Estimated by a model fitted to DFT

[surrogate hybrid DFT (HSE06)] zinc-blende ZnSe (F-43m), Mg_Zn-V_Zn pair (remark: shallow levels aren't counted): (0/-) CTL above the VBM = 0.65 eV
[surrogate hybrid DFT (HSE06)] diamond cubic Si (Fd-3m), Cr_i-Li_i pair (remark: shallow levels aren't counted): (2+/+) CTL above the VBM = 0.63 eV
[ML-predicted hybrid DFT (HSE06)] alpha-Al2O3 (R-3c), Mg on Al's site next to S on O's site (remark: shallow levels aren't counted): (+/0) CTL above the VBM = 2.05 eV
[estimated hybrid DFT (HSE06)] wurtzite GaN, Na_Ga-P_N pair (remark: shallow levels aren't counted): (4+/2+) CTL above the VBM = 0.4 eV